Values estimated by a neural network for known or invented materials (not calculations).

Within ML-r2SCAN+rVV10, tetragonal Cs₃PaTe₈ (space group I4̄2m) is found to have a hole mass of 1.02 m_e. A Cu antisite on the Te site (Cu_{Te}) in orthorhombic BaCu₄Te₃ (space group Cmcm) (under the most favorable growth conditions for the defect) was studied in ML-r2SCAN with HSE06 band edges (remark: further charges may be stable), where its defect formation energy at mid-gap equals 1.85 eV. The (111) surface plane of monoclinic Na₂Mn₅P₃ (space group C2/c) was studied in ML-r2SCAN, where its surface energy per unit area equals 0.80 J m-2. Within ML-r2SCAN, the (130) surface plane of orthorhombic La₂Au₅Sc₃ (space group Ibam) is found to have a work function of 3.27 eV. Within ML-r2SCAN, cubic NaBiIrH₆ (space group F4̄3m) (remark: without LO-TO splitting) is found to have a highest optical phonon frequency at Γ of 2173 cm^-1. amorphous Si64La28Ti8 oxynitride with 33% N was studied in an ML model of a learned potential, where its mass per unit volume equals 3.98 g/cm3. The (112) surface plane of tetragonal VIrPtMn (space group I4̄m2) was studied in ML-r2SCAN, where its surface energy per unit area equals 2.17 J m-2. In on Bi's site in LiBiSI2 (space group P3m1) was studied in an ML model of the study of a defect (r2SCAN+rVV10, against HSE06's band edges) (remark: further charges may be stable), where its defect formation energy for a midgap Fermi level, minimized over the allowed atomic chemical potentials equals 0.41 eV. Within ML-r2SCAN, monoclinic In₅Sn₁₀Bi₃As₈Br₄ (space group Cm) is found to have a bulk modulus B0 of 25.5 GPa. The S_Se + Se_S antisite pair in hexagonal MoSeS (space group P6̄m2) (charge: 0) was studied in ML-r2SCAN+rVV10, where its formation energy of a pair of neighbouring anti-site defects equals -0.16 eV. Dilute-limit W incorporation in alpha-Cr was studied in ML-r2SCAN, where its enthalpy of solution from the pure element equals 0.78 eV. Within ML-r2SCAN+rVV10 with HSE06 band edges, a Mo (100) contact to ZrS₃ monolayer (remark: this method failed a lab check) is found to have an n-SBH of -0.02 eV.